These calculated values have been blurred a little, so none is exact

Compound & Symmetry & Case & Method & Remark & Result \\
\hline
wurtzite AlN & P63mc & substitutional Li on the Al sublattice paired with a Li atom occupying an Al site & approximate HSE06 & Li_Al–Li_Al(-4) may not be converged; Li_Al–Li_Al can rearrange into a lower defect & thermodynamic -3/-4 level above the valence band 3.35 eV \\
beta-Si3N4 & P63/m & complex of hafnium on the silicon site and a hafnium atom occupying a silicon site & approximate HSE06 & - & ε(-1/-2) − E_V 4.74 eV \\
Ga2O3 & C2/m & interstitially diffusing Si in charge state +4, β-phase & approximate r2SCAN & In r2SCAN a form with the displaced host atom further from the guest, or the host further rearranged, lies up to 0.2 eV below the lowest compact form & migration enthalpy (along [0 0 1]) 1.71 eV \\
quartz-type GeO2 & - & substitutional F on the O sublattice beside a F atom occupying an O site & approximate HSE06 & - & transition level above valence band (0/-2) 5.46 eV \\
monoclinic HfO2 & - & single Ti atom replacing Hf as a nearest neighbour of N at a site normally held by O & approximate HSE06 & - & defect-pair binding energy for N_O(+2) + Ti_Hf(0) → N_O–Ti_Hf(+2) 0.74 eV \\
diamond cubic Si & Fd-3m & In on Si's site next to interstitial Fe & approximate HSE06 & - & neutral-state association energy 1.31 eV \\
zinc-blende GaAs & - & O_As-Si_Ga complex & approximate HSE06 & - & binding energy (positive if they attract) (O_As(+1) + Si_Ga(+1) → O_As–Si_Ga(+2)) -0.21 eV \\
monoclinic ZrO2 & P21/c & aluminum at a zirconium site next to hafnium at a zirconium site & approximate HSE06 & - & transition level above valence band (0/-1) 0.84 eV \\
BAs & - & diffusing Co interstitials [0], zinc-blende, unpaired electrons: 1 & approximate r2SCAN & - & hopping barrier for long-range diffusion (in all three dimensions) 1.37 eV \\
hafnon, HfSiO4 & - & Y on Hf's site next to interstitial H & approximate HSE06 & - & charge-conserving binding energy for Y_Hf(-1) + H_i(-1) → Y_Hf–H_i(-2) -0.23 eV \\
hexagonal La2O3 & - & one Hf atom in place of a host La atom adjacent to the O_i defect & approximate HSE06 & - & binding energy at E_F = mid-gap 1.15 eV \\
α-quartz SiO2 & - & complex of the Ga_Si substitutional defect and one Ge atom in place of a host Si atom at nearest-neighbour separation & approximate HSE06 & - & transition level for 0/-1 relative to the VBM 1.34 eV \\
wurtzite BeO & - & V_O defect adjacent to interstitial H & approximate HSE06 & - & binding energy (positive if they attract) (v_O(0) + H_i(-1) → v_O–H_i(-1)) 0.71 eV \\
ZnS & F-43m & cadmium hopping via vacancies, zinc-blende, on Zn's site, paired with a vacancy of Zn, charge -2 & approximate r2SCAN & - & migration energy (in all three dimensions) 1.39 eV \\
LaAlO3 & - & Mg interstitial carrying total charge +2, rhombohedral & approximate HSE06 & 2 of the search's elastic bands or relaxations gave no result, which could hide a lower path & activation energy for migration (in all three dimensions) 0.47 eV \\
rutile SnO2 & P42/mnm & 1NN complex of one Ga atom in place of a host Sn atom with Ga at a site normally held by Sn & approximate HSE06 & - & thermodynamic 0/-1 level above the valence band 0.65 eV \\
bulk hexagonal BN & - & complex of a B vacancy and a missing N atom & approximate HSE06 & v_B can rearrange into a lower defect & binding energy (positive if they attract) (v_B(-1) + v_N(0) → v_B–v_N(-1)) 5.99 eV \\
WSe2 & P63/mmc & F_int with charge -1, bulk 2H & approximate r2SCAN & r2SCAN's barrier changed by -0.10 eV from the smaller supercell to the larger, so it may not be converged in the cell's size & diffusion barrier (within the (0 0 1) plane) 1.36 eV \\
α-GaN & - & F interstitial paired with Al on the Ga sublattice at nearest-neighbour distance & approximate HSE06 & Al_Ga–F_i can rearrange into a lower defect; F_i can rearrange into a lower defect & binding energy for E_F pinned at the valence band's top -0.11 eV \\
rock-salt MgO & - & nearest-neighbor pair of Ti replacing a Mg atom and F substituting for O & approximate HSE06 & - & E_B (neutral) -0.03 eV \\
orthorhombic Si2N2O & - & missing N atom & approximate HSE06 & v_N can rearrange into a lower defect & ε(-1/-2) − E_V 5.73 eV \\
c-In2O3 & - & magnesium in place of one indium atom paired with titanium substituting for indium & approximate HSE06 & - & binding energy (positive if they attract) (Mg_In(0) + Ti_In(+1) → Mg_In–Ti_In(+1)) 0.07 eV \\
Y3Al5O12 & Ia-3d & diffusing Fe interstitials in charge state +3, garnet, unpaired electrons: 5 & approximate r2SCAN & - & migration barrier (in all three dimensions) 1.37 eV \\
diamond-cubic Ge & Fd-3m & S on Ge's site next to a vacancy of Ge & approximate HSE06 & - & transition level above valence band (-1/-2) 0.32 eV \\
ZB InP & - & cadmium on the indium site paired with a phosphorus atom occupying an indium site & approximate HSE06 & - & fixed-charge binding energy (q = 0) 0.35 eV \\
cubic AlAs & - & 1NN complex of an extra H atom between lattice sites with the Be_Al substitutional defect & approximate HSE06 & Be_Al–H_i(-2) is lower with its parts further apart & E(0/-2) − E_VBM 1.71 eV \\
crystalline InGaZnO4, with Ga and Zn ordered in rows & - & N substituting for O paired with Al occupying one Ga site at nearest-neighbour distance & approximate HSE06 & - & transition level above valence band (+2/0) 0.73 eV \\
zircon-type ZrSiO4 & - & La occupying one Zr site as a nearest neighbour of Al at a site normally held by Si & approximate HSE06 & the host may rearrange around Al_Si–La_Zr(+1) & position of the +1/-1 level above the VBM 0.46 eV \\
4H-SiC & - & Mg on Si's site next to Ti on Si's site & approximate HSE06 & - & distance of the 0/-1 level below the conduction band 2.7 eV \\
SnO & P4/nmm & W(i), q = +2, tetragonal, unpaired electrons: 2 & approximate r2SCAN & The search reached its limit of time before it had tried every likely hop, so a lower path is likelier than usual; r2SCAN's barrier changed by +0.36 eV from the smaller supercell to the larger, so it may not be converged in the cell's size; If the spin changes on the way, to 0 unpaired electrons, the barrier in r2SCAN could be as low as 2.15 eV; If the spin changes on the way, to 0 unpaired electrons, the barrier in HSE06 could be as low as 2.08 eV & migration barrier (within the (0 0 1) plane) 3.03 eV \\
α-Al2O3 & - & calcium atom occupying an aluminum site & approximate HSE06 & - & ε(0/-1) referenced to the valence band edge 0.35 eV \\
YF3 & Pnma & interstitial Ge [+4], orthorhombic & approximate HSE06 & - & migration barrier (along [0 1 0]) 2.45 eV \\